{"compound": "In0.5Ga0.5As0.75Sb0.25/GaAs interface on In0.125Ga0.875P(001)", "method": "ML-HSE06 + SOC", "remark": "this method failed a lab check", "hole barrier from the first layer into the second [eV]": 0.6}
{"compound": "CaZr0.5Ge0.5O3/PbTiO3 on GdScO3(001)", "method": "an ML model of a dielectric-dependent hybrid + SOC", "remark": "this method failed a lab check", "hole barrier from the first layer into the second [eV]": -1.7}
{"compound": "Ru2B3/AlGaAs2(110)", "method": "ML-DFT (r2SCAN)", "interface energy [J/m²]": 1.2}
{"compound": "RbGe3P3", "space_group": "No. 26", "system": "interstitial rubidium (Rb_{i}) diffusion, path: the easiest", "method": "ML-r2SCAN on a learned potential's paths", "migration barrier [eV]": 0.4}
{"compound": "LiBr(110)/Zn2SnO4(001) [spinel (100)]", "method": "ML-r2SCAN+rVV10 with HSE06 band edges", "valence offset (film less substrate) [eV]": 0.3}
{"compound": "amorphous La0.83Al0.09Si0.08OxNy (N/(N+O) = 0.06)", "method": "ML-r2SCAN with HSE06's shift", "remark": "a learned potential made the glass; this method failed a lab check", "estimated Tauc gap [eV]": 4.0}
{"compound": "Zr12Sc2Zn7Ag14O41", "space_group": "Pc", "system": "(102) surface", "method": "an ML model of the study of adsorption in HSE06+D4 (starting from r2SCAN's structures)", "adsorption energy of CO by HSE06+D4 [eV]": -1.0}
{"compound": "BaIr2", "space_group": "Imma", "system": "Ir migration by the vacancy mechanism, path: the easiest", "method": "ML-r2SCAN on a learned potential's paths", "migration barrier [eV]": 2.0}
{"compound": "ZrSiGe2CO10", "space_group": "No. 119", "method": "ML-DFT (r2SCAN)", "remark": "without LO-TO splitting", "top optical phonon [cm-1]": 1337}
{"compound": "Mn2Cr2O7", "space_group": "Fd-3m", "system": "neutral O vacancy, O-rich", "method": "ML-DFT (r2SCAN)", "defect formation energy [eV]": 1.6}
{"compound": "Mg9Zn7In2Ga15Rh7", "space_group": "No. 63", "method": "ML-DFT (r2SCAN)", "energy of formation [eV/atom]": -0.4}
{"compound": "Ba3CaMg8As4N4", "space_group": "No. 160", "method": "ML-hybrid DFT (HSE06)", "estimated band gap [eV]": 1.7}